Estimates, from a fitted model

compound | ML-estimated C11 [GPa]
cesium hexabromoselenate (Cs2SeBr6): 19.3
V5Si2.99Ge0.01: 381
ordered K0.5Rb0.5Br: 34.1
MnSeF10: 22.0
GaS0.01N0.99: 351
Er0.1Sc0.9: 95
KBaF3: 77
Bi12 Gd1 Ru4: 123
Al1 Cu2 Ni1: 171
Ag0.7Au0.3: 153
Br4 K1 Li1 S1 [P6_3]: 21.3
PtI [F-43m]: 53
YTiSb: 118
Br6 Rb2 Se1: 22.1
Dy2Pt0.2Ti1.8O7: 339
NbBi: 153
Co2 Nb4 O20 Pb6 W1: 160
cadmium peroxide (CdO2) [Pa-3]: 186
Mo3Sb6.3Te0.7: 185
rubidium phosphide (Rb3P): 22.1
SbPt8: 299
Na4Mg12Sn7: 65
Cl1.8F0.2Mg: 71
Bi3 Cl1 F10 Pb1: 96
Ca3 F24 Sn4 Sr1: 50
Ta0.94W0.06: 285
Ti0.9Cr0.1: 159
Ni0.74Fe0.18Mg0.08Al1.84Ga0.15O4: 297
Ca3 F8 Ni1 [Fm-3m]: 149
Na0.03Li0.97TaO3: 235
Gd2 La3 Ni1 O10 Y1: 239
YbMn1.7Cr0.3Si2: 196